Machine-learning estimates, not calculations

Calculations on monoclinic Ag2SiS3 (001) covered by tetragonal TaTe4 (100) with surrogate r2SCAN+rVV10 (remark: this method failed a lab check: work of separation) yield an interfacial work of separation of 0.39 J m-2.

Calculations on P4/mbm Nb3B2(111) on Fm-3m SrS(100) with surrogate r2SCAN+rVV10 (remark: this method failed a lab check: work of separation) yield an interfacial work of separation of 1.59 J m-2.

Calculations on Mo-terminated MoB2 (0001) with a Ca (111) overlayer with surrogate r2SCAN+rVV10 (remark: this method has passed no lab check, and failed one on pairs that react) yield an interfacial work of separation of 2.23 J m-2.

Calculations on orthorhombic SiSe2 (010) covered by antiferroelectric PbZrO3 (001) with surrogate r2SCAN+rVV10 yield an interfacial work of separation of 0.47 J m-2.

With surrogate r2SCAN+rVV10, we obtain for P63/mmc La(0001) on P63/mmc ScAl3C3(0001) (remark: this method failed a lab check: work of separation) an interfacial work of separation of 2.52 J m-2.

With surrogate r2SCAN+rVV10, we obtain for tetragonal V3B2 (201) covered by hexagonal Sc5Ge3 (10-10) an interfacial work of separation of 3.92 J m-2.

Calculations on monoclinic Gd3BiO3 (100) covered by face-centered cubic Au (100) with surrogate r2SCAN+rVV10 (remark: this method failed a lab check: work of separation) yield an interfacial work of separation of 1.48 J m-2.

With surrogate r2SCAN+rVV10, we obtain for P-3m1 HfS2(0001) on Cmcm InI(001) an interfacial work of separation of 0.27 J m-2.

Calculations on body-centered cubic Nb (110) covered by orthorhombic ScSi (001) with surrogate r2SCAN+rVV10 yield an interfacial work of separation of 3 J m-2.

With surrogate r2SCAN+rVV10, we obtain for orthorhombic V6Si5 (010) covered by CsCl-type YAg (100) an interfacial work of separation of 3.24 J m-2.

Calculations on monoclinic YTaO4 (001) covered by hexagonal SrAg5 (11-21) with surrogate r2SCAN+rVV10 (remark: this method failed a lab check: work of separation) yield an interfacial work of separation of 0.94 J m-2.

Calculations on Si-terminated Mo3Si (110) with a Pd (111) overlayer with surrogate r2SCAN+rVV10 (remark: this method has passed no lab check, and failed one on pairs that react) yield an interfacial work of separation of 4.47 J m-2.